* a-Ge0.41As0.08Se0.51: ML-r2SCAN+rVV10 (remark: a learned potential made the glass) Young's modulus 26.3 GPa